ML-DFT-r2SCAN predicts that UPt2Ge [#194] has a ħω of the lowest plasmon of 14.9 eV.
ML-r²SCAN+U gives Sr2CoWO6 (strontium cobalt tungstate) [#14] a vibrational contribution to the free energy at 1000 K of -259 meV atom⁻¹.
ML-DFT-r2SCAN gives tetragonal niobium oxyphosphate a lattice contribution to the permittivity ε_latt of 8.4.
ML-DFT-r2SCAN predicts that YZn5Sn8 [I-4] has an absorption cross section per unit volume of a small sphere in water from 400 to 700 nm of 8.59 μm²/μm³.
ML-DFT-r2SCAN predicts that Sc6PAs5 [#8] has a longitudinal speed of sound of 6.14 km s⁻¹.
ML-DFT-r2SCAN gives HfTa4C3 [#166] a ρλ along the worst axis of 34.9 ×10⁻¹⁶ Ω m².
ML-DFT-r2SCAN gives Fe14MnIn [#65] a mass density of 7.93 g cm⁻³.
ML-r²SCAN+rVV10 predicts that hexagonal Ti2GaN(0001)/cubic Cu(110), fit 4 has a CPD of 0.34 eV.
ML-DFT-r2SCAN gives CaZr(SeO4)3 [#161] a mh* (ab plane) of 15.0 m_0.
ML-r²SCAN+rVV10 predicts that amorphous 66.7Al2O3–33.3TiO2 (mol%) (remark: a learned potential made the glass) has a mean cation coordination number of 4.84.
ML-r²SCAN shifted to the HSE06 gap predicts that Zn2Ga2O5 [P-1] has a long-wavelength index of refraction of 1.87.
ML-r²SCAN+rVV10 gives CsKTl2Cl4 [P2/m] an effective electron mass in the c direction of 0.51 m_0.
ML-DFT-r2SCAN predicts that SrZnH4 [#63] has a m*_DOS,h of 1.28 m_0.
ML-r²SCAN+U and HSE06 gives MnZr2O2(AsO4)2 [#4] an integrated intensity of the strongest infrared absorption band of 1839 km/mol.
ML-DFT-r2SCAN predicts that Na4ZnH6 [#15] has a largest gap in the vibrational density of states (VDOS) of 358 1/cm.
ML-DFT-r2SCAN predicts that K2NbMo7S16 [P1] has an energy by which FM order is favored over the best competing order of -1 meV per magnetic atom.